ML estimates for real and hypothetical materials:

When Te as a dilute alloying solute in Ag [Fm$\bar{3}$m, No. 225] is calculated with ML-DFT (r2SCAN), the heat of solution with respect to the pure elemental solute is 0.27 eV.

We ran ML-r2SCAN+rVV10 with HSE06 band edges on Al on Sn's site in AgTlBeSnTe4 [I-4] (remark: further charges may be stable) and found that its trap level E$_{t}$ − E$_{v}$ (-1/0) is 0.01 eV.

When Ga$_{5}$RhNi$_{4}$ [F$\bar{4}$3m, No. 216] is calculated with ML-DFT (r2SCAN), the estimated band gap is 0.00 eV.

We ran ML-DFT (r2SCAN) on the (0001) surface of BaPbO3 [R-3] and found that its IP is 3.78 eV.

When Te on As's site in TaRuAs [F-43m] is calculated with ML-DD-RSH-CAM (remark: further charges may be stable), the trap level E$_{t}$ − E$_{v}$ (0/+1) is 1.25 eV.

We ran ML-r2SCAN+rVV10 on RbGd2Ag3Te5 [Cmcm] and found that its bulk elastic modulus is 37.4 GPa.

When In0.6875Ga0.3125As/AlAs0.75Sb0.25 on In0.75Al0.25As(001) is calculated with ML-HSE06 + SOC (remark: this method failed a lab check), the valence band lineup (first layer measured from the second layer) is 0.11 eV.

We ran ML-r2SCAN+rVV10 on the WB (112) (α-MoB structure)/Rh (111) interface (remark: this method failed a lab check) and found that its interface separation energy is 4.86 J/m^2.